Approximate values from a learned model for possibly hypothetical materials:

ruthenium dioxide (110) [P42/mnm] grown on copper (100) [Fm-3m] | ML-r2SCAN+rVV10 (remark: this method failed a lab check) | work of interfacial separation 2.0 J/m^2
Fm-3m NbC(100) on I4/mmm Ca4Sb2O(001) | ML-r2SCAN+rVV10 (remark: this method failed a lab check) | work of interfacial separation 0.9 J/m^2
Fm-3m MgS(100) on R-3 MgPdF6(0001), fit 2 | ML-r2SCAN+rVV10 (remark: this method failed a lab check) | work of interfacial separation 1.5 J/m^2
Rb2HgO2 (001) [I4/mmm] grown on Ca4Sb2O (001) [I4/mmm] | ML-r2SCAN+rVV10 (remark: this method failed a lab check) | work of interfacial separation 0.5 J/m^2
cadmium metaarsenate (10-11) [P-31m] grown on lead titanate (100) [P4mm] | ML-r2SCAN+rVV10 (remark: this method failed a lab check) | work of interfacial separation 1.2 J/m^2
Ba3As14 (011) [P21/c] grown on copper gallium diselenide (110) [I-42d] | ML-r2SCAN+rVV10 (remark: this method failed a lab check) | work of interfacial separation 0.4 J/m^2
lutetium monosulfide (100) [Fm-3m] grown on TiRu (110) [Pm-3m] | ML-r2SCAN+rVV10 (remark: this method failed a lab check) | work of interfacial separation 2.4 J/m^2
LaRu2 (110) [Fd-3m] grown on yttrium tantalate (001) [P2/c] | ML-r2SCAN+rVV10 (remark: this method failed a lab check) | work of interfacial separation 1.7 J/m^2
Fm-3m Al(111) on Fddd RuGa2(001) | ML-r2SCAN+rVV10 (remark: this method failed a lab check) | work of interfacial separation 2.8 J/m^2
TiW (111) [Fd-3m] [bcc (111)] grown on GST124 (0001) [R-3m] | ML-r2SCAN+rVV10 (remark: this method failed a lab check) | work of interfacial separation 2.9 J/m^2
calcium titanate (010) [Pnma] grown on CaZn2As2 (0001) [P-3m1] | ML-r2SCAN+rVV10 (remark: this method failed a lab check) | work of interfacial separation 0.9 J/m^2
yttrium fluoride (101) [Pnma] grown on calcium sulfate (010) [Cmcm] | ML-r2SCAN+rVV10 (remark: this method failed a lab check) | work of interfacial separation 0.7 J/m^2
chromium tetraboride (001) [Pnnm] grown on NaErS2 (10-14) [R-3m], lattice match 2 | ML-r2SCAN+rVV10 (remark: this method failed a lab check) | work of interfacial separation 1.1 J/m^2
La10Si8O3 (10-10) [P6/mmm] grown on molybdenum trioxide (100) [Pnma] | ML-r2SCAN+rVV10 (remark: this method failed a lab check) | work of interfacial separation 2.6 J/m^2
copper dialuminide (101) [I4/mcm] grown on cesium germanium iodide (11-20) [R3m], lattice match 2 | ML-r2SCAN+rVV10 (remark: this method failed a lab check) | work of interfacial separation 0.4 J/m^2
nickel titanate (0001) [R-3] grown on GST124 (0001) [R-3m] | ML-r2SCAN+rVV10 (remark: this method failed a lab check) | work of interfacial separation 0.5 J/m^2
calcium oxide (100) [Fm-3m] grown on lead titanate (100) [P4mm] | ML-r2SCAN+rVV10 (remark: this method failed a lab check) | work of interfacial separation 1.5 J/m^2
Pnma YScO3(100) on Fm-3m MgO(100) | ML-r2SCAN+rVV10 (remark: this method failed a lab check) | work of interfacial separation 1.0 J/m^2
R-3m PtCoO2(01-12) on Fm-3m PbSe(100) | ML-r2SCAN+rVV10 (remark: this method failed a lab check) | work of interfacial separation 1.0 J/m^2
HfW2 (111) [Fd-3m] grown on Bi2GeO5 (110) [Cmc21] | ML-r2SCAN+rVV10 (remark: this method failed a lab check) | work of interfacial separation 4.2 J/m^2
gallium phosphate (0001) [P3121] grown on platinum tetrafluoride (100) [Fdd2] | ML-r2SCAN+rVV10 (remark: this method failed a lab check) | work of interfacial separation 1.3 J/m^2
tungsten carbide (11-20) [P-6m2] grown on molybdenum digermanide (001) [Pnma] | ML-r2SCAN+rVV10 (remark: this method failed a lab check) | work of interfacial separation 4.1 J/m^2
RuAl2 (101) [Fddd] grown on gallium nitride (10-10) [P63mc] | ML-r2SCAN+rVV10 (remark: this method failed a lab check) | work of interfacial separation 2.3 J/m^2
AlInN2 (010) [Pmc21] [wurtzite (10-10)] grown on zirconia (110) [P21/c] | ML-r2SCAN+rVV10 (remark: this method failed a lab check) | work of interfacial separation 1.7 J/m^2